Approximate values: calculated results with some random noise added.

Note on a pair made of oxygen-site nitrogen and zinc-site sodium in wurtzite ZnO (remark: N_O–Na_Zn(+4) may not be converged): transition level above valence band (+4/+2) with approximate PBE0 is 0.81 eV.
The approximate r²SCAN with HSE06 band edges result for the hole barrier of WSi2 on Si(110), with segregated Te (remark: this method failed its lab check) is about 1.20 eV.
Based on approximate r²SCAN, the migration barrier (in all three dimensions) for nickel diffusing interstitially in rock-salt MgO (q=+2, unpaired electrons: 2) is estimated at 0.23 eV.
The conduction offset (film less substrate) that approximate r²SCAN+rVV10 with HSE06 band edges assigns to the cubic C(110)/InSe(0001) [P-6m2] heterojunction is about 3.49 eV.
With the approximate r²SCAN functional, the binding energy (positive if they attract) (N_O(+1) + Ta_Hf(+1) → N_O–Ta_Hf(+2)) for N on O's site next to Ta on Hf's site in HfZrO4 (Pc, an ordered alloy) works out to about 0.19 eV.
Method: approximate dielectric-dependent hybrid + spin-orbit coupling; property: hole barrier from the first layer into the second; structure: β-Al₁.₂₅In₀.₅Ga₀.₂₅O₃/β-AlIn₀.₂₅Ga₀.₇₅O₃, (−201) orientation, at the in-plane lattice constant of β-Ga₂O₃ (remark: this method failed a lab check: barrier for holes); value: about 0.2 eV.
The approximate r²SCAN segregation energy (from the interior of GaAs) for the Sb-on-As substitutional defect at the interface of In₀.₂₅Ga₀.₇₅As on (001)-oriented GaAs (1.56 x 10^14 cm^-2) is about 0.00 eV.
For C on O's site next to F on O's site in beta-Ga2O3 (C2/m) (remark: C_O–F_O(+5) may not be converged), we find the approximate PBE0 binding energy (positive if they attract) (C_O(+4) + F_O(+1) → C_O–F_O(+5)) to be -1.3 eV.
The approximate HSE06 functional places the segregation energy (from the interior of AlAs) for substitutional Zn on the Al or Ga site at the AlAs/GaAs(001) heterointerface (1.56 x 10^14 cm^-2) at about -0.26 eV.
The value we adopt for the approximate r²SCAN migration barrier (in all three dimensions) of Mg migration by the vacancy mechanism in NiSi2 (Fm-3m, fluorite-type, on Ni's site, paired with a vacancy of Ni) (remark: In r2SCAN the search met a form with two or more host atoms on other elements' sites, 2.6 eV under the path's top; The r2SCAN search in 96 sites also met a path whose top is at only about 3.5 eV) is about 3.98 eV.
Approximate HSE06 predicts the segregation energy (from the interior of Si) for Na_i at the GaP/Si(001) heterointerface (1.69 x 10^14 cm^-2) to be about -0.01 eV.
Result for substitutional Zn on the Ga or In site at the In₀.₂₅Ga₀.₇₅N/GaN(0001) heterointerface (2.85 x 10^14 cm^-2), approximate r²SCAN level, segregation energy (from the interior of In0.25Ga0.75N): 0.09 eV.
As for As for Si in the film (site 3, with 3 Y and 3 Si as neighbours) at a contact of amorphous Y0.33Si0.67 on Si, sample 4, the segregation energy from the bulk with approximate HSE06 + spin-orbit coupling comes out at -1.2 eV.
Turning to F as an interstitial at the interface of In0.5Al0.5P on In0.5Ga0.5P(001) (1.55×10¹⁴ per cm²), the approximate HSE06 partition energy (inside In0.5Al0.5P less inside In0.5Ga0.5P) amounts to about -0.57 eV.
For a pair made of titanium-site aluminum and oxygen-site nitrogen in anatase TiO₂ (I4₁/amd) (remark: the host may rearrange around Al_Ti–N_O(0)), we find the approximate HSE06 metastable transition level below conduction band (0/-1) to be about 1.6 eV.
Next is diffusion of the Ge_Si-V_Si complex in C54 TiSi₂, where approximate r²SCAN puts the migration barrier (along [3 -1 0]) at about 1.1 eV.
